Surrogate-model predictions

According to ML-r²SCAN+rVV10, the TaC(100) (Fm-3m)/GaSb(100) (F-43m) interface (remark: this method failed a lab check: work of separation) has a work of separation of 1.3 J/m². At the ML-r²SCAN+rVV10 level, the Nb3Au(100) (Pm-3n)/Nb3Al2C(100) (P4132) interface shows a work of separation of 4.6 J/m². At the ML-r²SCAN+rVV10 level, the ZrB2(0001) (P6/mmm)/CaTiO3(001) (Pnma) interface (remark: this method failed a lab check: work of separation) shows a work of separation of 2.7 J/m². At the ML-r²SCAN+rVV10 level, the Nb(110) (Im-3m)/RuP2(101) (Pnnm) interface (remark: this method failed a lab check: work of separation) shows a work of separation of 4.4 J/m². According to ML-r²SCAN+rVV10, Cmcm ZrSi2(001) on Pmmn CuTe(001) has a work of separation of 0.6 J/m². According to ML-r²SCAN+rVV10, the ZrRu(111) (Pm-3m)/Pt2Te3(0001) (R-3m) interface has a work of separation of 2.3 J/m². At the ML-r²SCAN+rVV10 level, the ThTe(110) (Pm-3m)/Rb2S(111) (Fm-3m) interface (remark: this method failed a lab check: work of separation) shows a work of separation of 0.4 J/m². At the ML-r²SCAN+rVV10 level, the RuAl2(001) (Fddd)/HoN(100) (Fm-3m) interface shows a work of separation of 1.8 J/m². According to ML-r²SCAN+rVV10, I-42m Ag2ZnSnS4(001) on Pnma Cs2S(100) has a work of separation of 0.8 J/m². At the ML-r²SCAN+rVV10 level, the ScNi2(100) (Fd-3m)/IrO2(110) (P42/mnm) interface shows a work of separation of 4.5 J/m². According to ML-r²SCAN+rVV10, the Ti2N(210) (P42/mnm)/Mo2B(211) (I4/mcm) interface has a work of separation of 4.3 J/m². At the ML-r²SCAN+rVV10 level, the MgCu2(100) (Fd-3m)/NdN(100) (Fm-3m) interface (remark: this method failed a lab check: work of separation) shows a work of separation of 1.7 J/m². According to ML-r²SCAN+rVV10, F-43m AlSb(111)B on Fd-3m C(111) has a work of separation of 3.3 J/m². At the ML-r²SCAN+rVV10 level, R32 Ni3Se2(10-11) on Fm-3m LiF(100) (remark: this method failed a lab check: work of separation) shows a work of separation of 0.3 J/m². At the ML-r²SCAN+rVV10 level, the WC(11-20) (P-6m2)/RbTmS2(10-14) (R-3m) interface (remark: this method failed a lab check: work of separation) shows a work of separation of 1.6 J/m². At the ML-r²SCAN+rVV10 level, P-4m2 HgCdTe2(100) [zincblende (110)] on Fm-3m Mg2Ge(110) shows a work of separation of 1.3 J/m².